crystal  symmetry  system  functional  result
MgAl2SiO6  R3  temperature: 300  ML-r²SCAN  mean lattice thermal conductivity with one isotope of each element at 300 K by the Boltzmann equation in r2SCAN 22.9 W/(m K)
ordered Hg0.25Zn0.75Se  Amm2  T/K = 300  ML-r²SCAN+rVV10  isotopically pure lattice thermal conductivity 2.50 W/(m K)
Al2GaB3N6  I-42m  -  ML-r²SCAN+rVV10  mean lattice thermal conductivity with one isotope of each element at 300 K by the Boltzmann equation in r2SCAN 78 W/(m K)
Ga4SnSb2Te  I-42m  -  ML-r²SCAN+rVV10  mean lattice thermal conductivity with one isotope of each element at 300 K by the Boltzmann equation in r2SCAN 14.5 W/(m K)
CsK2MgIn2SnP5  P21/c  temperature: 300  ML-r²SCAN  mean lattice thermal conductivity with one isotope of each element at 300 K by the Boltzmann equation in r2SCAN 1.02 W/(m K)
Bi2NiMnO6 (bismuth nickel manganese oxide)  C2/c  T/K = 300  ML-r²SCAN  isotopically pure lattice thermal conductivity 2.62 W/(m K)
Cu3Si6Ge7Se10S6  P-1  at 300 K  ML-r²SCAN  isotopically pure lattice thermal conductivity 2.26 W/(m K)
KNO2  P21/c  at 300 K  ML-r²SCAN  isotopically pure lattice thermal conductivity 1.05 W/(m K)
Mg2Pd3O8 (magnesium palladium oxide)  C2/m  T/K = 300  ML-r²SCAN  isotopically pure lattice thermal conductivity 24.5 W/(m K)
CdTe (cadmium telluride)  F-43m  -  ML-r²SCAN+rVV10  mean lattice thermal conductivity with one isotope of each element at 300 K by the Boltzmann equation in r2SCAN 5.5 W/(m K)
NaBaLaSiO5  Ima2  temperature: 300  ML-r²SCAN  mean lattice thermal conductivity with one isotope of each element at 300 K by the Boltzmann equation in r2SCAN 1.63 W/(m K)
Ca2AsBr  R-3m  -  ML-r²SCAN  mean lattice thermal conductivity with one isotope of each element at 300 K by the Boltzmann equation in r2SCAN 2.20 W/(m K)
ZrAlAg2SbS6  Imma  T/K = 300  ML-r²SCAN  isotopically pure lattice thermal conductivity 0.90 W/(m K)
CoSnCl6  R-3  at 300 K  ML-r²SCAN+U  isotopically pure lattice thermal conductivity 2.46 W/(m K)
AsPH20S2N6O4  P21/c  -  ML-r²SCAN  mean lattice thermal conductivity with one isotope of each element at 300 K by the Boltzmann equation in r2SCAN 1.38 W/(m K)
LiBe16In8Ag7Se32  I-42m  -  ML-r²SCAN  mean lattice thermal conductivity with one isotope of each element at 300 K by the Boltzmann equation in r2SCAN 2.45 W/(m K)
HgCr2S4  Fd-3m  -  ML-r²SCAN  mean lattice thermal conductivity with one isotope of each element at 300 K by the Boltzmann equation in r2SCAN 5.8 W/(m K)
HgV2O6 (mercury(II) metavanadate)  Pbcn  T/K = 300  ML-r²SCAN  isotopically pure lattice thermal conductivity 2.37 W/(m K)
BaCdMnTe3 (barium cadmium manganese telluride)  C2/c  T/K = 300  ML-r²SCAN+rVV10  isotopically pure lattice thermal conductivity 0.64 W/(m K)
Al2TiO5 (aluminium titanate)  Pnma  -  ML-r²SCAN  mean lattice thermal conductivity with one isotope of each element at 300 K by the Boltzmann equation in r2SCAN 12.1 W/(m K)
TlNdTe2 (thallium neodymium telluride)  R-3m  T/K = 300  ML-r²SCAN+rVV10  isotopically pure lattice thermal conductivity 1.25 W/(m K)
NiTeO3  Pnma  at 300 K  ML-r²SCAN+U  isotopically pure lattice thermal conductivity 4.5 W/(m K)
Nd2Ta2O7Cl2  C2/m  -  ML-r²SCAN  mean lattice thermal conductivity with one isotope of each element at 300 K by the Boltzmann equation in r2SCAN 6.8 W/(m K)
Sr2PdTiO6  R-3  at 300 K  ML-r²SCAN  isotopically pure lattice thermal conductivity 2.75 W/(m K)
Sr3MnZr2O9  P-3m1  at 300 K  ML-r²SCAN+U  isotopically pure lattice thermal conductivity 4.5 W/(m K)
spinel AgIn5S8  -  -  ML-r²SCAN  mean lattice thermal conductivity with one isotope of each element at 300 K by the Boltzmann equation in r2SCAN 2.29 W/(m K)
Mg2TiS4 (magnesium titanium sulfide)  Imma  T/K = 300  ML-r²SCAN+rVV10  isotopically pure lattice thermal conductivity 4.1 W/(m K)
Mg4Te4As2Se5S  Fdd2  -  ML-r²SCAN  mean lattice thermal conductivity with one isotope of each element at 300 K by the Boltzmann equation in r2SCAN 1.24 W/(m K)
CoSc6AlO12 (cobalt scandium aluminum oxide)  R-3  temperature: 300  ML-r²SCAN  mean lattice thermal conductivity with one isotope of each element at 300 K by the Boltzmann equation in r2SCAN 18.6 W/(m K)
Ca4In2Te5  R-3m  at 300 K  ML-r²SCAN+rVV10  isotopically pure lattice thermal conductivity 1.74 W/(m K)
AgInO2  P4332  at 300 K  ML-r²SCAN+rVV10  isotopically pure lattice thermal conductivity 7.1 W/(m K)
K3NaTl4Te4O12  P-3  at 300 K  ML-r²SCAN  isotopically pure lattice thermal conductivity 0.54 W/(m K)